BaHfSi2O7 (C2)
functional: ML-DFT (r2SCAN)
widest phonon gap: 147 cm-1

HfTiN2 (I41/amd)
functional: ML-DFT (r2SCAN)
widest phonon gap: 167 cm-1

Fe3GaN2 (P63/mmc)
functional: ML-DFT (r2SCAN)
widest phonon gap: 111 cm-1

CsTbGeS4 (P21)
functional: ML-r²SCAN+rVV10
widest phonon gap: 66 cm-1